{"formula": "Os(0001) coating on LiF(001)", "xc": "ML-r²SCAN+rVV10 with HSE06 band edges", "n-type barrier height [eV]": 6.63}
{"formula": "Ag(111) coating on KBr(001)", "xc": "ML-r²SCAN+rVV10 with HSE06 band edges", "n-type barrier height [eV]": 2.42}
{"formula": "Sb(0001) coating on baddeleyite-type ZrO2(001)", "xc": "ML-r²SCAN+rVV10 with HSE06 band edges", "n-type barrier height [eV]": 1.53}
{"formula": "Pt(111) coating on TiO2-terminated BaTiO3(001)", "xc": "ML-r²SCAN+rVV10 with HSE06 band edges", "n-type barrier height [eV]": 0.54}